# Neural-network predictions for possibly hypothetical materials

| compound | symmetry | system | method | remark | result |
|---|---|---|---|---|---|
| K2Rh2TiO6 | #12 | - | ML-r2SCAN | - | effective mass of holes 5.6 m_0 |
| amorphous Al43Ti32Hf19Zr6 oxide | - | - | ML-r2SCAN with HSE06's shift | a learned potential made the glass; this method failed a lab check | estimated optical band gap Eg from the Tauc plot 4.32 eV |
| amorphous Zr0.9Pb0.1O1.9 on a GaN substrate | - | - | ML-r2SCAN with hybrid band edges | a learned potential made the glass; this method failed a lab check | electron barrier from GaN into Zr0.9Pb0.1O1.9 1.16 eV |
| TiCu2Al on ZnO(10-10) | - | - | ML-r2SCAN | - | areal energy density of the interface -0.83 J/m2 |
| WB on Si(001), with segregated Sr | - | - | ML-r2SCAN | - | areal energy density of the interface 1.50 J/m2 |
| (110) InGa2Ge3 surface | #44 | - | ML-RPBE | - | energy of hydrogen adsorption with the revised Perdew–Burke–Ernzerhof (RPBE) functional -0.11 eV |
| ScPd3 on BP(110) | - | - | ML-r2SCAN | - | areal energy density of the interface 1.32 J/m2 |
| AlSeAsO6 | #102 | - | ML-HSE06 | - | estimated electronic band gap 3.42 eV |
| (100) V4MoMn5 surface | #123 | - | ML-r2SCAN | - | E_vac − EF 3.75 eV |
| Pt3Sn(111) coating on scheelite-structured SrMoO4(001) | - | - | ML-r2SCAN+rVV10 with HSE06 band edges | - | Schottky barrier height for electrons 1.35 eV |
| ZrRu2O6 | P63/mcm | - | ML-HSE06 | - | electronic contribution to the dielectric constant 8.4 |
| VCoSi on 3C-SiC(100) | - | - | ML-r2SCAN | - | areal energy density of the interface 2.58 J/m2 |
| (001) Sr3CaS4 surface | #123 | from the bulk band edges | ML-HSE06 | - | ionization potential 5.16 eV |
| ZrH on InGaAs2(001) | - | - | ML-r2SCAN with HSE06 band edges | this method failed a lab check | Schottky barrier height for electrons -0.17 eV |
| EuTe3 | #63 | neutral V_Eu, at the Eu-rich extreme | ML-r2SCAN+rVV10 | - | E_form 5.32 eV |
| amorphous SiO2/HfO2 stack with an oxide layer whose cations are 75% phosphorus and 25% aluminum | - | - | ML-r2SCAN | a learned potential made the glass; this method failed a lab check; the HfO2 is largely crystalline | Vt shift -0.281 V |
| LiBe2GaSe4 | #121 | - | ML-r2SCAN | - | incompressibility 60 GPa |
| RhPSe | #198 | B_Se | ML-HSE06 | further charges may be stable | (0/−1) thermodynamic transition level above the valence band edge 0.25 eV |
| Na2ZrMoO6 | Fm-3m | - | ML-r2SCAN | - | effective mass of holes 2.07 m_0 |
| C2/m Ni3Sn4(100) on Fd-3m ZnGa2O4(111) | - | - | ML-r2SCAN+rVV10 | this method failed a lab check | work of separation per unit area 2.58 J/m2 |
| ScMg2Al6 | #191 | - | ML-r2SCAN | - | intraband plasma frequency 6.35 eV |
| Ba2Ag2AsP | #187 | - | ML-r2SCAN+rVV10 | - | conduction-band effective mass 0.44 m_0 |
| Ge3MoO6 | #206 | - | ML-r2SCAN+U | - | G-modulus 47.4 GPa |
| Ce2Hf4AlZn4Co | #187 | - | ML-r2SCAN | - | G-modulus 47.2 GPa |